| Crystal | Space group | Case | Functional | Remark | Result |
|---|---|---|---|---|---|
| Sr₃Co₇Ag₂ | R-3m | - | ML-r2SCAN meta-GGA | - | net magnetic moment 0.84 μB/atom |
| AuClF2 | Pnna | - | ML-r²SCAN+rVV10 shifted to the HSE06 gap | - | birefringence at long wavelengths 0.4 |
| CdGeO₃ | R3c | vacancy on the Cd sublattice, growth conditions giving the lowest defect formation energy | ML-r²SCAN with HSE06 band edges | further charges may be stable | formation energy with Fermi level at valence band top (charge +1) 3.4 eV |
| La3Cu4Ge4 | Immm | - | ML-r2SCAN meta-GGA | - | interband ε2 (0.75 eV) 23 |
| LaCu₂Al₂ | I4/mmm | - | ML-r2SCAN meta-GGA | - | plasmonic quality −ε1/ε2 at 633 nm 0.2 |
| SrAg2Al3 | Cmcm | - | ML-r2SCAN meta-GGA | - | wavelength (dip in reflectance) 553 nm |
| Zr₂Ta₅Ti₃Fe₅O₃₀ | P1 | - | ML-r2SCAN meta-GGA | - | largest thickness coupling k2 0.4 % |
| LiPtPS₂ | Cmc2₁ | - | ML-r²SCAN with spin–orbit coupling | - | valence spin splitting coefficient α 0.150 eV Å |